Please note that all values here are machine-learned estimates of the indicated method's results, not actual calculations or measurements. Some random noise has been added.

Applied to Sn at a site normally held by Ge at the plane of contact between PdIn and Ge(100) (remark: an idealized interface), ML-r2SCAN gives the interface segregation energy (lowest-energy interface site minus semiconductor bulk site) as about -0.3 eV.
System: an interface between a-HfTiO4 and Si(100) containing the Se_Si substitutional defect (remark: an idealized interface; a learned potential made the glass); functional: ML-r2SCAN; segregation energy (minimum dopant energy over interface sites minus its energy within the semiconductor): -1.3 eV.
The binding energy of the complex (neutral defects, positive if bound) for a calcium–carbon defect pair (Ca(Hf)–C(O)) in ferroelectric orthorhombic HfO2, according to ML-HSE06, is 2.1 eV.
Using ML-HSE06, we find that the binding energy (positive if they attract) (between neutral defects) for a hafnium-on-zinc substitution complexed with a gold interstitial in cubic zinc sulphide is about 1.8 eV.
Here the relaxed interfacial work of separation for WB(112) covered first with 0.44 ML of F and then with TiN(001) (remark: this method has passed no lab check, and failed one on pairs that react) is given by ML-r2SCAN+rVV10 as 0.9 J m-2.
Estimated bulk-to-interface segregation energy for Ga on Ge(100) with a single Al interstitial at the interface (remark: an idealized interface) (ML-r2SCAN): -2.49 eV.
Here the association energy (> 0 is attractive) for neutral defects for the P_Ge–Nb_Ge pair in α-germanium is given by ML-HSE06 as about 1.22 eV.
Checked the ML-HSE06 binding energy E_b (neutral defects, isolated defects minus complex) for Sr on Si's site next to interstitial O in diamond cubic Si (Fd-3m) and got about 1.52 eV.
Based on ML-r2SCAN, the minimum segregation energy (interface minus semiconductor interior, at the most favourable site) for a single Zr interstitial at the interface of WN on Si(110) (remark: an idealized interface) is estimated at -3.37 eV.
The ML-r2SCAN functional places the interfacial segregation energy for one F atom in an interstitial position at the interface that Si(111) forms with VIr (remark: an idealized interface) at -1.80 eV.
System: Zr on Si's site next to interstitial Ni in diamond cubic Si (Fd-3m); functional: ML-HSE06; pair binding energy (neutral pair from neutral constituents, positive means attraction): about 2.28 eV.
